1. MgCrAg4F11 in C2/m: ML-DFT-r2SCAN formation energy per atom -2.14 eV per atom